# Surrogate-model predictions (not first-principles results)

Calculations on migration of the O vacancy in Ba3IrO6 (R-3) (ion charge: -2, path: the easiest) with ML-r2SCAN on a learned potential's paths yield a migration energy ΔEm of 1.2 eV.

Calculations on migration of the Sc vacancy in Sc7Ta (Im-3m) (path: the easiest) with ML-r2SCAN on a learned potential's paths yield a migration energy ΔEm of 0.5 eV.

With ML-r2SCAN+rVV10 on a learned potential's paths, we obtain for S migration by the vacancy mechanism in Ge2S3 (Pnma) (charge: -2, path: the easiest) a migration energy ΔEm of 0.8 eV.

Calculations on Co migration by the vacancy mechanism in LaCoGa3 (I4mm) (path: the easiest) with ML-r2SCAN on a learned potential's paths yield a migration energy ΔEm of 1.6 eV.

With ML-r2SCAN on a learned potential's paths, we obtain for Al_i migration in AlPt (Pm-3m) (path: the easiest) a migration energy ΔEm of 0.4 eV.

Calculations on migration of the In vacancy in indium(III) antimonide (F-43m) (ion charge: 3, path: the easiest) with ML-r2SCAN+rVV10 on a learned potential's paths yield a migration energy ΔEm of 1.3 eV.

Calculations on migration of the O vacancy in strontium magnesium tungstate (P2_1/c) (ion charge: -2, path: the easiest) with ML-r2SCAN on a learned potential's paths yield a migration energy ΔEm of 1.1 eV.

Calculations on O migration by the interstitial mechanism in MgNiO2 (P-3m1) (charge: -2, path: the easiest) with ML-r2SCAN+U on a learned potential's paths yield a migration energy ΔEm of 1.0 eV.